Compound, Symmetry, Functional, CBM effective mass [m0]
Li2O6TeZr, R3, ML-r2SCAN+rVV10, 0.75